{"formula": "GdSi2 on Ga2AsP(110)", "xc": "ML-r2SCAN meta-GGA", "interface energy [J/m²]": -0.21}
{"formula": "ErAu2 on a GaN(10-10) substrate", "xc": "ML-r2SCAN meta-GGA", "interface energy [J/m²]": 0.64}
{"formula": "ScAg4 on Si(110)", "xc": "ML-r2SCAN meta-GGA", "interface energy [J/m²]": 0.56}
{"formula": "TiGe2 on a Cd2SeTe(001) substrate", "xc": "ML-r2SCAN meta-GGA", "interface energy [J/m²]": 0.71}